Estimates, from a fitted model

ML-estimated band gap [electron volts]:
Ag1 La1 Se2: 1.74
In1.6Lu0.4O3: 3.28
Cu1 Na1 S4: 1.75
Ba0.94Ca0.06H2: 3.52
Cs4 Hf1 P4 S12: 2.97
O8 P2 Se1 Sr1: 5.19
CaPr1.9Nd0.1O4: 4.72
orthorhombic Ba1 C1 Cd1 (Pnma, No. 62): 1.02
TlSm0.99Pr0.01S2: 2.03
Li6TiC2O: 1.48
O1 Pd1 Se1: 1.08
Cr0.03Te1.97O5: 2.63
Ba3 O12 Sm1 Ta3: 4.24
orthorhombic Hg1 Rb1 Se3 Y1 (Cmcm, No. 63): 2.43
WSe1.8Te0.2: 1.50
Ba2.97Eu0.03Sb2O: 0.57
CdGa4Sb3.8V0.2S: 0.79
Al1 Se9 Zr3: 0.99
Zn0.21Mn0.79Ga2Se4: 2.50
ZrTe0.07S1.93: 1.54
Cs2 Gd2 Sb2 Se9: 1.46
P63mc Cd0.9894Sc0.0011Se0.9884Bi0.0211: 1.73
SiBi0.06Sb0.94Te3: 0.53
Ce2 Cu3 O32 Sc4 V8: 2.20
CuBr0.05I0.95: 2.96
Ba0.882Sr0.882H2.529I: 3.12
ZnW0.4Mo0.6O4: 3.47
Ba6In2GeO11: 3.41
Sn2.85Mo0.15N4: 1.73
InAgGeS4: 2.58
Cu2CaSn0.76Ge0.24S4: 1.96
Ca1 Ge1 Hg1 S4: 2.89